Machine-learning estimates, not calculations

I4/mcm Zr2Ni(211) on Fm-3m Co(110) by surrogate r2SCAN+rVV10 → work of separation 4.27 J/m^2
cubic YRh2 (110)/hexagonal HfB2 (10-11) stack by surrogate r2SCAN+rVV10 → work of separation 4.09 J/m^2
R-3m BaTiF6(10-10) on P-421m AgYTe2(001) by surrogate r2SCAN+rVV10 → work of separation 0.62 J/m^2
cubic Nb (100)/cubic Rb2SnCl6 (100) stack by surrogate r2SCAN+rVV10 (remark: this method failed a lab check: work of separation) → work of separation 0.56 J/m^2